Task: estimate the ML-HSE06 result for the (110) surface of Sr2HfO4 [I4/mmm] (from the bulk band edges).
Answer: ionization potential 6.5 eV

Q: What does ML-HSE06 give for a (100) slab of monoclinic lithium tetrachloroaluminate [P21/c, No. 14] (from the bulk band edges)?
A: The ionization potential is 9.0 eV.

Task: estimate the ML-r2SCAN result for a (102) slab of tetragonal silver aluminum sulfide [I-42d, No. 122] (from the bulk band edges).
Answer: ionization potential 6.4 eV

Q: What does ML-HSE06 give for a (11-21) slab of trigonal B2AsP [P3m1, No. 156] (from the bulk band edges)?
A: The ionization potential is 5.2 eV.

Task: estimate the ML-HSE06 result for a (131) slab of monoclinic CaSr5Te6 [C2/m, No. 12] (from the bulk band edges).
Answer: ionization potential 4.9 eV

Task: estimate the ML-r²SCAN+U result for the (112) surface of CuCdF4 [I4/mcm] (from the bulk band edges).
Answer: ionization potential 8.4 eV

Q: What does ML-r²SCAN+rVV10 give for a (131) slab of orthorhombic AuLaBaTe3 [Cmcm, No. 63] (from the bulk band edges)?
A: The ionization potential is 4.4 eV.

Task: estimate the ML-r2SCAN result for the (100) surface of Li11Zn7As7H2O31 [Pna21] (from the bulk band edges).
Answer: ionization potential 7.0 eV